Values estimated by a neural network for known or invented materials:

Within ML-r2SCAN, triclinic Al8SrC3O9 [P-1, No. 2] is found to have a mean lattice thermal conductivity with one isotope of each element at 300 K by the Boltzmann equation in r2SCAN of 7.5 W/(m K).
orthorhombic Al9K4O17 [Pbam, No. 55] was studied in ML-r²SCAN+U, where its shear modulus equals 44.6 GPa.
Within ML-r2SCAN, amorphous Ge22Sb16La41Se21 (remark: a learned potential made the glass) is found to have a static dielectric constant of 24.9.
rhombohedral Hf3Gd4O12 [R3, No. 146] was studied in ML-r2SCAN, where its shear modulus equals 76 GPa.
Within ML-r2SCAN, the (100) tetragonal RhAuPd2 surface [P4/mbm, No. 127] is found to have a work function of 4.92 eV.
Within ML-r²SCAN with HSE06 band edges, Zr replacing Y (Zr(Y)) in rhombohedral CuYO2 [R-3m, No. 166] (in the growth that favours it most) (remark: further charges may be stable) is found to have a formation energy with Fermi level in mid gap of 1.58 eV.
In0.5Ga0.5P/In0.5Al0.5As on GaAs(110) was studied in ML-HSE06 + spin-orbit coupling (remark: this method failed a lab check), where its electron barrier from the first layer into the second equals -0.13 eV.
AlF3(0001) covered by In(101) was studied in ML-r²SCAN+rVV10 (remark: this method failed a lab check), where its work of separation equals 0.32 J/m².
the SrHfxSn1−xO3 (x = 0.5)/SrZrxHf1−xO3 (x = 0.5) interface grown on SrTiO3(001) was studied in an ML model of a dielectric-dependent hybrid + spin-orbit coupling (remark: this method failed a lab check), where its electron barrier from the first layer into the second equals -0.66 eV.
the (110) monoclinic Ru2Ca2As2N surface [C2/m, No. 12] was studied in ML-r2SCAN, where its work function equals 3.36 eV.
Within ML-r2SCAN, cubic YLa7Ge24 [P4332, No. 212] (remark: without LO-TO splitting) is found to have a highest zone-center phonon frequency of 227 cm-1.
orthorhombic MgK2O2 [Ibam, No. 72] was studied in ML-r2SCAN (remark: without LO-TO splitting), where its highest zone-center phonon frequency equals 569 cm-1.
trigonal Zn6RhLa2 [P-3, No. 147] was studied in ML-r2SCAN, where its shear modulus equals 17.9 GPa.
monoclinic Zr2ScC2N [P2, No. 3] was studied in ML-r2SCAN, where its shear modulus equals 163 GPa.
Ba10Sb3Te3 [P63/mcm] was studied in ML-r²SCAN+rVV10, where its bulk modulus equals 26.3 GPa.
Within ML-r²SCAN with HSE06 band edges, an Al antisite on the Mg site (Al(Mg)) in monoclinic AlBeMgCuS4 [P21, No. 4] (remark: further charges may be stable) is found to have a transition level above valence band (+1/0) of 3.14 eV.